Learned estimates of DFT results for known or invented materials (not first-principles results).

formula; method; electron barrier [eV]
CuAu(101)/lithium niobate-type LiNbO3(11−20) interface; ML-r2SCAN+rVV10 with HSE06 band edges; 0.98
Sb(0001) on Zr-ended CaZrO3(010) (orthorhombic perovskite structure); ML-r2SCAN+rVV10 with HSE06 band edges; 3.02